Estimates, from a fitted model

For each compound: ML-estimated volume modulus [gigapascals]; ML-estimated total thermal conductivity [W/(cm K)]
Au0.22Pd0.78Y2 [P-3m1, #164] | 66, 0.0191
GdO4 | 83, 0.0290
FeHg2F6 | 64, 0.0129
ZrGe | 130, 0.162
LaMn0.84Ga0.16O3 | 145, 0.0334
Ru0.05Rh0.95S1.9 | 127, 0.059
Sc7TbO12 | 188, 0.054
K2Fe3P4H4S16 | 21.8, 0.0150
MoNbRh | 250, 0.152
NaSr10ZrAu5O20 | 101, 0.0163
LuClO4 | 54, 0.0246
Al6Zn3MoO14 | 195, 0.056
K6AlIr3SBr25 | 11.8, 0.0051
Li7SbSe6 | 28.9, 0.0107
Mn3Cu0.91Pd0.09N0.91 | 125, 0.114
KRu2As2 | 44.1, 0.123
Sr2B4BrF21 | 21.1, 0.0146
Ba3Ca2Si2N6 [C2/c, #15] | 87, 0.0191
Mo3Bi6.3Te0.7 | 71, 0.0119
SiTi6IrC4 | 199, 0.129
Ce0.6Nd0.4O1.925 | 180, 0.071
Cr4LaMn3O12 | 200, 0.0414
BNaSe2 | 20.8, 0.0226
YTe5 | 29.0, 0.167